Rough figures, taken from calculations and perturbed at random.

Approximate HSE06 (Ansatz, unrelaxed, spin orbit: False) n-SBH change for silicon contacted by amorphous Ti₀.₅₀Si₀.₅₀ (sample 7) with In in place of Si at site 1 of plane 3 (4 neighboring Si atoms): 0.56 eV.
The value we adopt for the approximate r²SCAN (VASP, relaxed) n-SBH change of Se substituting for Si in plane 5 (site 8, 4 Si neighbors) at the a-Ti₀.₅₀Si₀.₅₀/Si interface, wide sample 1 is about -0.4 eV.
In this work, the highest transition state energy for dopant hopping for F migration by the vacancy mechanism in Al2O3 (R-3c, corundum, on O's site, paired with a vacancy of O, charge +3) (remark: The guest and the vacancy have formal charges of one sign, so they may repel, and be kept together only by the definition) at the approximate HSE06 level is 0.98 eV.
The approximate HSE06 functional places the E_bind (positive = bound) for neutral pair from neutral constituents for the hydrogen–antimony complex (Hᵢ–Sb_Ge) in rutile germanium(IV) oxide at -0.18 eV.
The approximate PBE0 functional places the (0/2-) charge transition level above the VBM for the vacancy–vacancy complex (V_O–V_Hf) in hafnium(IV) oxide (Pca2₁, No. 29) (remark: the host may rearrange around v_Hf–v_O(0)) at 1.6 eV.
